Surrogate-model predictions

When Li on In's site next to Si on In's site in ZB InP is calculated with estimated HSE06, the binding energy of the 0 complex is 0.44 eV.
When the Se_O-W_In pair in bixbyite In2O3 (Ia-3) is calculated with ML-HSE06, the pair binding energy for a Fermi level at the host's own trapped hole's level is -3.53 eV.
We ran ML-predicted HSE06 on the Se_N-O_i complex in h-BN and found that its complex binding energy for total charge 0 is 2.2 eV.
We ran ML-estimated HSE06 on Si replacing an Y atom beside substitutional P on the O sublattice in bixbyite Y2O3 and found that its binding energy (positive if they attract) (P_O(+7) + Si_Y(+1) → P_O–Si_Y(+8)) is 1.07 eV.
When Ca on Si's site next to interstitial O in α-quartz SiO2 is calculated with ML-estimated HSE06, the binding energy (positive if they attract) (Ca_Si(-2) + O_i(-2) → Ca_Si–O_i(-4)) is -1.89 eV.
When substitutional F on the Se site immediately neighbouring P at a site normally held by Se in 2H-WSe2 is calculated with estimated HSE06, the binding energy for F_Se(+1) + P_Se(-1) → F_Se–P_Se(0) is 0.6 eV.
When the Ta_Al substitutional defect paired with one Sn atom in place of a host Al atom at nearest-neighbour distance in wurtzite AlN (P63mc) is calculated with estimated HSE06, the binding energy (attraction positive) for Sn_Al(+1) + Ta_Al(+1) → Sn_Al–Ta_Al(+2) is -0.39 eV.
When Lu on Al's site next to Nb on Al's site in θ-Al2O3 is calculated with ML-predicted HSE06, the binding energy (positive if they attract) (Lu_Al(0) + Nb_Al(+1) → Lu_Al–Nb_Al(+1)) is 0.14 eV.
We ran ML-HSE06 on Sc on Hf's site next to Ti on Zr's site in Hf0.5Zr0.5O2 in hafnia's polar orthorhombic form, with Hf and Zr in alternate (001) planes and found that its binding energy (positive if they attract) (Sc_Hf(-1) + Ti_Zr(-2) → Sc_Hf–Ti_Zr(-3)) is -0.27 eV.
We ran ML-HSE06 on Re at a site normally held by Hf and a vacancy left by a missing O atom on neighbouring sites in polar orthorhombic HfO2 (Pca21) and found that its binding energy of the neutral pair is 0.91 eV.
When the Ba_Ga-Be_Ga pair in zinc-blende GaAs is calculated with ML-HSE06, the E_B (neutral) is 0.91 eV.
We ran surrogate HSE06 on Ag in place of one Ga atom next to Na in place of one Ga atom in hexagonal GaN and found that its binding energy (positive if they attract) (Ag_Ga(-2) + Na_Ga(-2) → Ag_Ga–Na_Ga(-4)) is -1.71 eV.